Machine-learning estimates for real and hypothetical materials:

We ran an ML model of a dielectric-dependent hybrid with spin–orbit coupling on a BiScO<sub>3</sub>/Pb<sub>0.5</sub>Sr<sub>0.5</sub>TiO<sub>3</sub> heterostructure, (001) orientation, at the in-plane lattice constant of K<sub>0.5</sub>Ag<sub>0.5</sub>TaO<sub>3</sub> (remark: this method failed a lab check) and found that its electron barrier from BiScO<sub>3</sub> into Sr<sub>0.5</sub>Pb<sub>0.5</sub>TiO<sub>3</sub> is -0.83 eV.

We ran an ML model of a dielectric-dependent hybrid with spin–orbit coupling on a β-AlGaO<sub>3</sub>/β-In<sub>0.5</sub>Al<sub>1.5</sub>O<sub>3</sub> heterostructure, (−201) orientation, at the in-plane lattice constant of β-Al<sub>0.75</sub>Ga<sub>1.25</sub>O<sub>3</sub> (remark: this method failed a lab check) and found that its electron barrier from β-AlGaO<sub>3</sub> into β-Al<sub>1.5</sub>In<sub>0.5</sub>O<sub>3</sub> is 0.06 eV.

When a KNb<sub>0.75</sub>Ta<sub>0.25</sub>O<sub>3</sub>/PbTiO<sub>3</sub> heterostructure, (001) orientation, at the in-plane lattice constant of La<sub>0.5</sub>Bi<sub>0.5</sub>Al<sub>0.25</sub>In<sub>0.75</sub>O<sub>3</sub> is calculated with an ML model of a dielectric-dependent hybrid with spin–orbit coupling (remark: this method failed a lab check), the electron barrier from KTa<sub>0.25</sub>Nb<sub>0.75</sub>O<sub>3</sub> into PbTiO<sub>3</sub> is 0.33 eV.

We ran an ML model of a dielectric-dependent hybrid with spin–orbit coupling on K0.5Ag0.5NbO3/NaSbO3 on NdScO3(001) (remark: this method failed a lab check) and found that its electron barrier from K<sub>0.5</sub>Ag<sub>0.5</sub>NbO<sub>3</sub> into NaSbO<sub>3</sub> is -0.75 eV.

When a KSbO<sub>3</sub>/NaSbO<sub>3</sub> heterostructure, (001) orientation, at the in-plane lattice constant of KTa<sub>0.5</sub>Nb<sub>0.5</sub>O<sub>3</sub> is calculated with an ML model of a dielectric-dependent hybrid with spin–orbit coupling (remark: this method failed a lab check), the electron barrier from KSbO<sub>3</sub> into NaSbO<sub>3</sub> is 1.14 eV.

We ran an ML model of a dielectric-dependent hybrid with spin–orbit coupling on a Pb<sub>0.5</sub>Sr<sub>0.5</sub>SnO<sub>3</sub>/K<sub>0.5</sub>Na<sub>0.5</sub>Ta<sub>0.25</sub>Nb<sub>0.75</sub>O<sub>3</sub> heterostructure, (001) orientation, at the in-plane lattice constant of SrZrO<sub>3</sub> (remark: this method failed a lab check) and found that its electron barrier from Sr<sub>0.5</sub>Pb<sub>0.5</sub>SnO<sub>3</sub> into K<sub>0.5</sub>Na<sub>0.5</sub>Ta<sub>0.25</sub>Nb<sub>0.75</sub>O<sub>3</sub> is -0.49 eV.

When a Ca<sub>0.5</sub>Sr<sub>0.5</sub>SnO<sub>3</sub>/Ag<sub>0.5</sub>K<sub>0.5</sub>NbO<sub>3</sub> heterostructure, (001) orientation, at the in-plane lattice constant of YBiO<sub>3</sub> is calculated with an ML model of a dielectric-dependent hybrid with spin–orbit coupling (remark: this method failed a lab check), the electron barrier from Sr<sub>0.5</sub>Ca<sub>0.5</sub>SnO<sub>3</sub> into K<sub>0.5</sub>Ag<sub>0.5</sub>NbO<sub>3</sub> is -0.65 eV.

We ran an ML model of a dielectric-dependent hybrid with spin–orbit coupling on a BaSnO<sub>3</sub>/SrHfO<sub>3</sub> heterostructure, (001) orientation, at the in-plane lattice constant of KNbO<sub>3</sub> (remark: this method failed a lab check) and found that its electron barrier from BaSnO<sub>3</sub> into SrHfO<sub>3</sub> is 2.93 eV.